These calculated values have been blurred a little, so none is exact

## baddeleyite-type hafnia, pair made of Mg at the Hf position and W at the Hf position (Mg_Hf–W_Hf)
approximate HSE06 results
E_bind (positive = bound) for (Mg_Hf–W_Hf) (q = -1) from Mg_Hf (q = -2) + W_Hf (q = +1): 0.74 eV

## alpha-aluminum oxide (R3̄c), pair made of La at the Al position and the O vacancy (La_Al–V_O)
approximate HSE06 results
E_bind (positive = bound) for (La_Al–V_O) (q = -1) from La_Al (q = 0) + V_O (q = -1): 2.34 eV

## gallium(III) nitride, pair made of Mn at the Ga position and Li at an interstitial site (Mn_Ga–Liᵢ)
approximate HSE06 results
E_bind (positive = bound) for (Mn_Ga–Liᵢ) (q = +1) from Mn_Ga (q = 0) + Liᵢ (q = +1): 0 eV

## diamond cubic Si (Fd-3m), Bi on Si's site next to interstitial N
approximate HSE06 results
E_bind (positive = bound) for (Bi_Si–Nᵢ) (q = +2) from Bi_Si (q = +1) + Nᵢ (q = +1): 0.23 eV